# Neural-network predictions for known or invented materials (not calculations)

Pd₂NiLa(010) surface [#63] by ML-r²SCAN → work function 3.19 eV
amorphous P90B10 oxide by ML-r²SCAN+rVV10 (remark: a learned potential made the glass) → E-modulus 54 GPa
amorphous Al68Se7Te25 by ML-r²SCAN (remark: a learned potential made the glass) → static k value 13.4
MgCa₅Te₆ [#12], O on the Te site (O_Te) by ML-r²SCAN+rVV10 with HSE06 band edges (remark: further charges may be stable) → (0/-1) defect level above the top of the valence band 2.36 eV
Ag₈CoV₄Mn₃S₁₆ [#12] by ML-r²SCAN+U (remark: without LO-TO splitting) → highest optical phonon frequency at Γ 414 cm-1
Pd₅CaC₃(100) surface [#2] by ML-r²SCAN → work function 3.83 eV
AgCo₂Gd₂ [#127] by ML-r²SCAN → estimated bandgap energy 0.00 eV
P4₂/mnm TaO₂ (100)/Fd3̄m C (110) interface by ML-r²SCAN+rVV10 with HSE06 band edges (remark: this method failed a lab check) → Schottky barrier height for electrons 4.19 eV
BaSe₈ [#13] by ML-HSE06 → estimated bandgap energy 1.42 eV
two-layer GaTe by ML-r²SCAN+rVV10 (remark: this method failed a lab check) → interfacial work of separation 0.232 J m-2
AuMgGe [#216] by ML-r²SCAN → formation energy per atom -0.33 eV atom⁻¹
Fm3̄m Co (100)/Fm3̄m SrO (100) interface by ML-r²SCAN+rVV10 with HSE06 band edges (remark: this method failed a lab check) → Schottky barrier height for electrons 1.81 eV